Machine-learning estimates, not calculations

estimated r2SCAN+rVV10 gives Pm-3m LaMg(110)/P4/mmm CoPt(101) an interface separation energy of 3.51 J/m^2.
estimated r2SCAN+rVV10 predicts that P4/mmm SrNb4O6(001)/Pa-3 RuS2(100) (remark: this method failed a lab check: work of separation) has an interface separation energy of 1.51 J/m^2.
estimated r2SCAN+rVV10 predicts that P-3m1 PtSe2(0001)/Fm-3m CaTe(100) (remark: this method failed a lab check: work of separation) has an interface separation energy of 0.38 J/m^2.
estimated r2SCAN+rVV10 predicts that Fm-3m SrF2(110)/Fm-3m ThO2(110) has an interface separation energy of 1.87 J/m^2.
estimated r2SCAN+rVV10 gives P-3m1 Ti2O(01-11)/P4/mmm MnPt(001) an interface separation energy of 3.39 J/m^2.
estimated r2SCAN+rVV10 predicts that Pm-3n Nb3Pt(110) on P21/m HfSe3(001) (remark: this method failed a lab check: work of separation) has an interface separation energy of 2.58 J/m^2.
estimated r2SCAN+rVV10 predicts that F-43m BeSe(100) on R-3m BaGeF6(01-12) has an interface separation energy of 0.79 J/m^2.
estimated r2SCAN+rVV10 predicts that Pm-3m NdZn(100)/I41/amd BaCu2O2(001) (remark: this method failed a lab check: work of separation) has an interface separation energy of 2.54 J/m^2.
estimated r2SCAN+rVV10 gives P4/mmm FePt(101) on P4/mmm CoPt(001) an interface separation energy of 4.51 J/m^2.
estimated r2SCAN+rVV10 gives P-6m2 MoP(10-10)/Cmcm BaPdS2(110) (remark: this method failed a lab check: work of separation) an interface separation energy of 0.65 J/m^2.
estimated r2SCAN+rVV10 gives a Ba(110)/RhSi(001) stack (remark: this method has passed no lab check, and failed one on pairs that react) a work of interfacial separation per unit area of 2.18 J/m^2.
estimated r2SCAN+rVV10 predicts that Pm-3m ZrRu(100)/Fm-3m RbBr(100) (remark: this method failed a lab check: work of separation) has an interface separation energy of 0.7 J/m^2.
estimated r2SCAN+rVV10 predicts that Fd-3m C(110) on Pbcn Rh2S3(010) has an interface separation energy of 2.88 J/m^2.
estimated r2SCAN+rVV10 gives Fdd2 Ag2O3(010)/P21/c SrNb2O6(101) an interface separation energy of 1.73 J/m^2.
estimated r2SCAN+rVV10 predicts that Im-3m Nb(110)/P63/mmc Ti3Al(10-10) has an interface separation energy of 4.08 J/m^2.
estimated r2SCAN+rVV10 gives Imm2 Cu2SnTe3(010)/P42/mnm GeO2(100) (remark: this method failed a lab check: work of separation) an interface separation energy of 0.36 J/m^2.